Estimated by a model fitted to DFT

Formula	Method	Remark	Work of separation W_sep [J/m²]
R-3m LiPb(10-11) on P6/mmm YB2(10-11)	ML-r2SCAN+rVV10	-	1.6
C2/m CuAl(11-2) on Pnma Pt2Ge3(100)	ML-r2SCAN+rVV10	-	3.1
Fe(110) on SrVO3(110) (cubic perovskite structure)	ML-r2SCAN+rVV10	this method has passed no lab check, and failed one on pairs that react	1.8
Pna2₁ CdP₂(110) deposited on P6₃mc ZnO(112̄0)	ML-r2SCAN+rVV10	-	0.7
Cmcm DyCl₃(001) deposited on Pnma SrSnO₃(010)	ML-r2SCAN+rVV10	-	0.4
Cmcm VB(010) on P63/mmc Tb(0001)	ML-r2SCAN+rVV10	-	3.9
Be(0001) on a TiO₂(001) (brookite type) substrate	ML-r2SCAN+rVV10	this method failed a lab check: a work of adhesion's change between two substrates	1.4
Fd-3m Pd13Te3(100) on P4mm BaTiO3(100)	ML-r2SCAN+rVV10	this method failed a lab check: work of separation	1.3
P6₃/mmc InGaO₃(0001) deposited on P6₃/mmc SrAgP(101̄2)	ML-r2SCAN+rVV10	-	1.9
F4̄3m AlAs(110) deposited on Pn3̄m SiC₂N₄(110)	ML-r2SCAN+rVV10	-	0.8
Li(110) on an anti-CdI2-type Ta₂C(011̄1) substrate	ML-r2SCAN+rVV10	this method has passed no lab check, and failed one on pairs that react	2.1
Fm3̄m Rh(111) deposited on Pbcn W₂C(101)	ML-r2SCAN+rVV10	-	4.9
R3̄m Ba₃Nb₂O₈(011̄2) deposited on P3̄m1 SrZn₂As₂(101̄1)	ML-r2SCAN+rVV10	-	0.8
P-6m2 ZrTe(10-10) on I41/a SrMoO4(001)	ML-r2SCAN+rVV10	this method failed a lab check: work of separation	0.4
Fm3̄m Pd(100) deposited on Pm3̄m YbHg(110)	ML-r2SCAN+rVV10	-	3.5
P4/mmm CoPt(100) deposited on Aem2 Bi₂TeO₅(100)	ML-r2SCAN+rVV10	this method failed a lab check: work of separation	1.2
Pm3̄m PrCd(111) deposited on P6₂22 NbSi₂(101̄1)	ML-r2SCAN+rVV10	-	2.7
Pnma TiB(001) deposited on P4₁2₁2 Ti₅Si₄(001)	ML-r2SCAN+rVV10	-	4.7
P4/mmm BaNb₄O₆(100) deposited on I4₁/amd YSi₂(001)	ML-r2SCAN+rVV10	-	2.2
P6̄m2 ZrTe(101̄0) deposited on Fm3̄m Al(111)	ML-r2SCAN+rVV10	-	0.6
R-3m KLuS2(0001) on P-3m1 ZrSe2(0001)	ML-r2SCAN+rVV10	-	0.4
Fm3̄m DyH₂(110) deposited on P3₁21 GeO₂(101̄1)	ML-r2SCAN+rVV10	this method failed a lab check: work of separation	2.5
Pna2₁ MgGeN₂(010) deposited on I4₁/a CaZnF₄(001)	ML-r2SCAN+rVV10	-	2.1
P42/m PdS(101) on Pm-3m Ca3PN(110)	ML-r2SCAN+rVV10	-	2